compound  space group  system  functional  remark  result
Al$_{2}$PdSc$_{3}$  P4/mmm  -  ML-r2SCAN  -  elastic shear modulus 43.5 GPa
V$_{8}$SnO$_{20}$(001) surface  Pm  -  ML-r2SCAN+rVV10  -  specific surface energy 0.35 J m⁻²
Nb$_{4}$InS$_{8}$  F$\bar{4}$3m  -  ML-r2SCAN  -  Drude plasma energy ħΩ_p 1.16 eV
bilayer TcTeSe  -  -  ML-r2SCAN+rVV10  this method failed a lab check  W$_{sep}$ 0.333 J m⁻²
Pb$_{6}$Ga$_{2}$O$_{10}$  I4/m  -  ML-r2SCAN  -  elastic shear modulus 21.2 GPa
ZnRb$_{2}$H$_{4}$  Pnma  Tb substituting for Zn  ML-r2SCAN with HSE06 band edges  further charges may be stable; 4f levels left out  (+/0) CTL above the VBM 3.58 eV
CdNbMgLuO$_{6}$  Cm  -  ML-r2SCAN  -  electron effective mass 1.11 mₑ
LaPt$_{5}$ in contact with Si (110), with Te segregation  -  -  ML-r2SCAN with HSE06 band edges  this method failed a lab check  Schottky barrier height for electrons 0.48 eV
non-crystalline ZnO–Ga$_{2}$O$_{3}$–In$_{2}$O$_{3}$ (63 mol% ZnO, 29.5 mol% Ga$_{2}$O$_{3}$, 7.5 mol% In$_{2}$O$_{3}$)  -  -  ML-r2SCAN+rVV10  a learned potential made the glass  elastic modulus 100 GPa
SrGeSe$_{2}$(001) surface  P2$_{1}$/c  -  ML-r2SCAN+rVV10  -  specific surface energy 0.46 J m⁻²
non-crystalline (ZnO)$_{0.56}$(SnO$_{2}$)$_{0.4}$(ZrO$_{2}$)$_{0.04}$  -  -  ML-r2SCAN+rVV10  a learned potential made the glass  dens. 6.14 g/cm³
Np$_{3}$Te$_{3}$As$_{4}$(0001) surface  R3m  -  ML-r2SCAN+rVV10  -  specific surface energy 0.30 J m⁻²
Ga$_{5}$SbAs$_{4}$  Cmc2$_{1}$  antisite As on the Ga sublattice  ML-r2SCAN with HSE06 band edges  further charges may be stable  (+/0) CTL above the VBM 0.56 eV
CeO$_{2}$ (111) (fluorite structure)/Na (110) interface  -  -  ML-r2SCAN+rVV10 with HSE06 band edges  -  Schottky barrier height for electrons 0.66 eV
Pd$_{5}$SiBi  P4/mmm  -  ML-r2SCAN  -  bulk modulus B 154 GPa
Ru host with Ta solute at T = 700 K  -  -  ML-r2SCAN  -  free energy change per solute atom on segregation from the bulk to grain boundaries -0.25 eV
Sr0.5Ca0.5Hf0.25Sn0.75O3/SrZr0.75Hf0.25O3 on Ca0.5Pb0.5HfO3(001)  -  -  an ML model of a dielectric-dependent hybrid + spin-orbit coupling  this method failed a lab check  CBM of SrZr$_{0.75}$Hf$_{0.25}$O$_{3}$ relative to Sr$_{0.5}$Ca$_{0.5}$Hf$_{0.25}$Sn$_{0.75}$O$_{3}$ 0.77 eV
HfRb$_{2}$TeO$_{6}$  Fm$\bar{3}$m  -  ML-r2SCAN  -  ΔH$_{f}$ -2.19 eV/atom
1L PbI$_{2}$ supported on Rh (100)  -  -  ML-r2SCAN+rVV10  -  ideal work of separation (unrelaxed) 1.95 J m⁻²
lithium hexafluoroantimonate(V)  Fm$\bar{3}$m  -  ML-HSE06  -  high-frequency dielectric constant 1.89
PbSi$_{2}$Se$_{4}$(100) surface  Ama2  -  ML-r2SCAN+rVV10  -  specific surface energy 0.30 J m⁻²
cobalt  P6$_{3}$/mmc  dilute-limit Zn incorporation  ML-r2SCAN  -  solution energy relative to the elemental solute 0.11 eV
amorphous Ga21Sb32Te47  -  -  ML-r2SCAN+D3  a learned potential made the glass  formation energy -0.12 eV/atom
Ag$_{4}$Zn$_{4}$Ra$_{3}$(105) surface  Immm  -  ML-r2SCAN  -  workfunction 2.80 eV